Rough figures, taken from calculations and perturbed at random.

Estimated conduction band offset (Al₀.₄₃₇₅Ga₀.₅₆₂₅As₀.₀₆₂₅Sb₀.₉₃₇₅ relative to In₀.₅Al₀.₅As) for the Al₀.₅In₀.₅As/Al₀.₄₃₇₅Ga₀.₅₆₂₅As₀.₀₆₂₅Sb₀.₉₃₇₅ interface, (001) orientation, at the in-plane lattice constant of AlAs₀.₁₈₇₅Sb₀.₈₁₂₅ (approximate HSE06 + spin-orbit coupling): 0.53 eV.
For the E_CBM - E(0/+1) of v_Si-Hᵢ in 3C-silicon carbide (remark: v_Si–H_i(+1) can rearrange into a lower defect; v_Si–H_i can rearrange into a lower defect), approximate HSE06 yields about 2.22 eV.
The table lists the approximate r2SCAN max. E_TS over solute jumps for migration of the Zn_Be–v_Be pair in beryllium oxide (BeO) (P6₃mc, wurtzite, -2 charge state) as 0.7 eV.
Approximate HSE06 association energy (E_F at midgap, positive = bound) for As_N-Sc_Ga in wurtzite gallium nitride (P6₃mc): about 0.34 eV.
Property: valence band offset (GaAs relative to Ge); system: the interface between the GaAs film and the Ge(001) substrate; approximate HSE06 value: -0.77 eV.
Next is P on S's site next to Re on Mo's site in 2H-MoS2 (P63/mmc) (remark: the donor level of Re_Mo is probably too deep), where approximate HSE06 puts the association energy (neutral defects, positive = bound) at about 2.17 eV.
We report the approximate r2SCAN metastable E(−1/0) - E_VBM for Hf_Zr-N_O in baddeleyite (zirconia) as 1.4 eV.
Property: conduction band offset (SnSb₂Te₄ relative to Bi₂Te₂S); system: SnSb2Te4 on Bi2Te2S (remark: unreliable, as it has next to no gap); approximate r2SCAN+rVV10 with HSE06 band edges value: about 0.2 eV.
The approximate HSE06 prediction for the metastable E(−1/0) - E_VBM of Zn_In-Zn_In in bixbyite indium oxide (Ia-3) is about 2.17 eV.
With the approximate HSE06 + spin-orbit coupling functional, the conduction band offset (Al₀.₅Ga₀.₅As relative to Ge) for Ge/Al0.5Ga0.5As on GaAs(110) (remark: this method failed a lab check: barrier for electrons) works out to 0.44 eV.
What does approximate r2SCAN (VASP, relaxed) give for the E_seg relative to the bulk of the Sn_Si defect at film site 7 of Si/a-Ti₀.₅₀Si₀.₅₀ interface sample 15 (coordination environment: 7 Ti, 1 Si)? about -0.16 eV.
